Ti₁₂SrPt₃ (space group Pmmm) | ML-DFT-r2SCAN | ε2 at 5 eV excluding the intraband (Drude) term: 8.28
Zr2Ti3Cr2Fe21B12 (space group Cmmm) | ML-DFT-r2SCAN | ε2 at 5 eV excluding the intraband (Drude) term: 9.2